Values estimated by a neural network for materials that may not exist (not first-principles results)

compound & symmetry & functional & width of the hyperbolic region [eV] \\
\hline
TaV6Ga2Co5 & P-1 & ML-DFT (r2SCAN) & 0.000 \\
ordered F2W2.5Mo0.5 & #12 & ML-DFT (r2SCAN) & 0.254 \\
AuO3 & R-3c & ML-DFT (r2SCAN) & 0.000 \\
Ti2CoGe2 & #12 & ML-DFT (r2SCAN) & 0.000 \\
Li5ZnSb & P4/mmm & ML-DFT (r2SCAN) & 0.017 \\
Hf3NH3 & #160 & ML-DFT (r2SCAN) & 0.000 \\
Zr14Ti9ZnNi16 & #160 & ML-DFT (r2SCAN) & 0.000 \\
La6Hf2Mg3Zn13 & P21/m & ML-DFT (r2SCAN) & 0.000 \\